Surrogate-model predictions

* LuIr<sub>2</sub>(111) [Fd-3m]/ThNiSn(110) [F-43m]: ML-r2SCAN+rVV10 (remark: this method failed a lab check: work of separation) work of separation 3.51 J/m²
* F-43m TiPtSn(110) on R-3c LaAlO3(10-14): ML-r2SCAN+rVV10 work of separation 1.79 J/m²
* Cu<sub>2</sub>WS<sub>4</sub>(001) [I-42m]/Ag<sub>2</sub>O<sub>3</sub>(010) [Fdd2]: ML-r2SCAN+rVV10 work of separation 0.85 J/m²
* TiSb<sub>2</sub>(101) [I4/mcm]/ZrN(100) [Fm-3m]: ML-r2SCAN+rVV10 work of separation 1.64 J/m²
* Sn(110) [I4<sub>1</sub>/amd]/Ir<sub>2</sub>Si(010) [Pnma]: ML-r2SCAN+rVV10 work of separation 2.65 J/m²
* Bi<sub>2</sub>O<sub>2</sub>Se(101) [I4/mmm]/YCuS<sub>2</sub>(001) [Pnma]: ML-r2SCAN+rVV10 work of separation 0.52 J/m²
* TiRe(111) [Pm-3m]/YAg(111) [Pm-3m]: ML-r2SCAN+rVV10 work of separation 3.48 J/m²
* Ni<sub>3</sub>Se<sub>2</sub>(10-11) [R32]/MoC(10-11) [P-6m2]: ML-r2SCAN+rVV10 work of separation 2.31 J/m²
* YCu<sub>5</sub>(10-10) [P6/mmm]/Zr<sub>2</sub>Si(101) [I4/mcm]: ML-r2SCAN+rVV10 work of separation 3.1 J/m²
* BaSe(100) [Fm-3m]/Na<sub>3</sub>AgO<sub>2</sub>(001) [Ibam]: ML-r2SCAN+rVV10 work of separation 0.61 J/m²
* Na(110) [Im-3m]/ScPd<sub>3</sub>(110) [Pm-3m]: ML-r2SCAN+rVV10 work of separation 1.83 J/m²
* ScGe<sub>2</sub>(010) [Cmcm]/PdS<sub>2</sub>(001) [Pbca]: ML-r2SCAN+rVV10 (remark: this method failed a lab check: work of separation) work of separation 1.42 J/m²
* CsHgF<sub>3</sub>(100) [Pm-3m]/BaHI(001) [P4/nmm]: ML-r2SCAN+rVV10 work of separation 0.78 J/m²
* SrHg(110) [Pm-3m]/LiO(11-20) [P6<sub>3</sub>/mmc]: ML-r2SCAN+rVV10 (remark: this method failed a lab check: work of separation) work of separation 1.71 J/m²
* Pd<sub>3</sub>Te<sub>2</sub>(110) [Cmcm]/B<sub>6</sub>As(01-12) [R-3m]: ML-r2SCAN+rVV10 (remark: this method failed a lab check: work of separation) work of separation 2.14 J/m²
* hexagonal Ho(101̄1) deposited on rhombohedral RbLaS₂(0001): ML-r2SCAN+rVV10 (remark: this method failed a lab check: work of separation) work of separation 0.46 J/m²